crystalline Ti3Sc on an amorphous Al2O3 substrate, interfacial oxygen 4.5 nm⁻² / ML-r²SCAN (remark: a learned potential made the glass) / unrelaxed work of separation: 3.3 J/m^2
crystalline V3YN4 on amorphous HfO2 / ML-r²SCAN (remark: a learned potential made the glass) / unrelaxed work of separation: 2.0 J/m^2